The numbers that follow are not calculations or measurements: all are machine-learned estimates of what the specified method would give. Some random noise has been added.

Note that the ML-DFT (r2SCAN) interfacial dopant segregation energy for the HfZn₂ (relaxed from COD 7221109)/Si(001) interface with an extra W atom between lattice sites (remark: an idealized interface) is -2.4 eV.
The ML-r2SCAN+rVV10 relaxed separation work (lower of the values for leaving the impurity on the film or on the substrate) for a layer of Sn(100) on a substrate of SnO₂(101) with 1.1e15 Cl atoms per square centimetre sandwiched between them (remark: this method failed a lab check: a work of adhesion's change between two substrates) is 1.0 J/m2.
The ML-DFT (r2SCAN) data give the interface segregation energy (lowest-energy interface site minus semiconductor bulk site) for one Sn atom in place of a host Si atom at the buried interface of CaGe-covered SiGe(001) (remark: an idealized interface) as 0.0 eV.
The relaxed interfacial work of separation that ML-DFT (r2SCAN) assigns to an overlayer of Sc(0001) on TiSi-terminated Ti₅Si₃(0001) with Al at a dose of 1.4e15 cm^-2 at the buried interface (remark: not checked against measurements) is 2.6 J/m2.
The value we adopt for the ML-DFT (r2SCAN) interface segregation energy (referenced to the dopant inside the semiconductor, negative if the best interface site attracts it) of one Sc atom in an interstitial position at the LaGe/Si(111) interface (remark: an idealized interface) is about -1.7 eV.
Estimated energy of segregation (dopant at the optimal interface site minus dopant in the semiconductor) for one H atom in an interstitial position at an interface site in the TaMoN/Ge(001) stack (remark: an idealized interface) (ML-DFT (r2SCAN)): about -1.5 eV.
Result for the B_i–Ti_Zn pair in wurtzite zinc oxide, ML-hybrid DFT (HSE06) level, binding energy of the complex for neutral defects (positive if bound): 0.19 eV.
Estimated complex binding energy (positive means attraction) for neutral pair from neutral constituents for the Pt_Ge-Br_Si complex in zinc-blende SiGe (modeled as an ordered alloy) (ML-hybrid DFT (HSE06)): 1.9 eV.
If you need the E<sub>b</sub> for neutral defects (positive means attraction) for a hydrogen substitutional on oxygen neighboring a germanium substitutional on strontium in tetragonal SrTiO<sub>3</sub> (No. 140), ML-hybrid DFT (HSE06) gives about 1.8 eV.
In the case of one Ga atom in place of a host Si atom placed at the YH₂-on-Si(001) interface (remark: an idealized interface), the best-site segregation energy from ML-DFT (r2SCAN) is -0.48 eV.
Within the ML-DFT (r2SCAN) approximation, the work of separation (relaxed, with the impurity staying on whichever surface gives the lower energy) for an interface holding Al at 1/2 monolayer coverage between Ru(0001) and LaAlO₃(101̄4) (remark: not checked against measurements) takes the value 1.5 J/m2.
ML-hybrid DFT (HSE06) predicts the pairing energy (neutral pair from neutral constituents, energy cost of separating the pair) for H at the O position complexed with As at the O position in bixbyite indium oxide to be 0.3 eV.
For a system consisting of the Ru interstitial at the interface between Au (fcc) and Si(001) (remark: an idealized interface), the ML-DFT (r2SCAN) segregation energy per atom (most stable interface position minus a position inside the semiconductor) is -1.1 eV.
Using ML-r2SCAN+rVV10, we find that the separation energy per unit area (after relaxation, impurity kept on the side that minimizes the energy) for a film of Re(0001) on rutile-structured TiO₂(101) with a sheet density of 6.0e14 Mn atoms per cm² at the interface (remark: this method failed a lab check: a work of adhesion's change between two substrates) is about 1.9 J/m2.
Checked the ML-DFT (r2SCAN) interfacial segregation energy (energy at the preferred interface site, taking the semiconductor interior as zero) for one Zn atom in place of a host Si atom at the Si(001) face beneath a layer of Al₀.₆Si₀.₄O₁.₇ (remark: an idealized interface; a learned potential made the glass) and got 0.1 eV.
What does ML-hybrid DFT (HSE06) give for the total binding energy (energy released on assembling the neutral cluster from isolated neutral defects) of a vacancy with two Sn and two Si on neighbouring lattice sites in diamond-cubic Ge (Fd-3m)? 1.2 eV.
Based on ML-hybrid DFT (HSE06), the association energy (neutral defects, isolated defects minus complex) for the beryllium-oxygen pair (Be_{Si}–O_{Ge}) in zinc blende Si0.5Ge0.5 (No. 216, atomically ordered alloy) is estimated at 1.6 eV.
In the ML-hybrid DFT (HSE06) description of a N–Al defect pair (N_{F}–Al_{i}) in cubic calcium fluoride, the binding energy (positive if they attract) (between neutral defects) is about 6.46 eV.
